ML estimates for possibly hypothetical materials

ML-r²SCAN+rVV10 run on cadmium indium tin phosphide (CdIn₂SnP₄) (R32) finished: cohesive energy per atom with spin-orbit coupling (SOC) = 3.22 eV/atom
ML-r²SCAN run on tantalum titanium boride (Ta₁₅Ti₄B₂₂) (C2/m) finished: cohesive energy per atom with spin-orbit coupling (SOC) = 7.47 eV/atom
ML-r²SCAN+rVV10 run on lutetium neptunium bromide (LuNp₄Br₂) (C2/m) finished: cohesive energy per atom with spin-orbit coupling (SOC) = 4.33 eV/atom
ML-r²SCAN run on intermetallic MgTcGaAl₃ (P6₃22) finished: cohesive energy per atom with spin-orbit coupling (SOC) = 3.81 eV/atom
ML-r²SCAN+rVV10 run on Zr₃AsTe (P2₁/m) finished: cohesive energy per atom with spin-orbit coupling (SOC) = 5.58 eV/atom
ML-r²SCAN run on Ag₃Po₂ (P4̄2₁m) finished: cohesive energy per atom with spin-orbit coupling (SOC) = 2.25 eV/atom
ML-r²SCAN run on Mg3YZr3 (P63/m) finished: cohesive energy per atom with spin-orbit coupling (SOC) = 3.70 eV/atom
ML-r²SCAN+rVV10 run on actinium tantalum sulfide (AcTaS₄) (C2/c) finished: cohesive energy per atom with spin-orbit coupling (SOC) = 5.74 eV/atom
ML-r²SCAN run on Sr₂CoSi₃Pd₂Au₄ (P6₃mc) finished: cohesive energy per atom with spin-orbit coupling (SOC) = 4.22 eV/atom
ML-r²SCAN run on intermetallic Sc₉GaSn₂ (P6̄2c) finished: cohesive energy per atom with spin-orbit coupling (SOC) = 4.22 eV/atom
ML-r²SCAN run on strontium hafnium tungsten nitride (Sr₂HfWN₄) (Pmn2₁) finished: cohesive energy per atom with spin-orbit coupling (SOC) = 5.77 eV/atom
ML-r²SCAN+rVV10 run on Hg(XeF₂)(BF₄)₂ (Cm) finished: cohesive energy per atom with spin-orbit coupling (SOC) = 3.86 eV/atom
ML-r²SCAN+rVV10 run on Au3Sb2Se (P-3m1) finished: cohesive energy per atom with spin-orbit coupling (SOC) = 3.31 eV/atom
ML-r²SCAN run on Ga3Pt2In2 (Pbcm) finished: cohesive energy per atom with spin-orbit coupling (SOC) = 3.75 eV/atom
ML-r²SCAN run on chromium holmium telluride (Cr₅Ho₂Te) (I4/mcm) finished: cohesive energy per atom with spin-orbit coupling (SOC) = 3.59 eV/atom
ML-r²SCAN+rVV10 run on cerium platinum gallium boride (Ce₈PtGa₄B₃) (P2/m) finished: cohesive energy per atom with spin-orbit coupling (SOC) = 4.89 eV/atom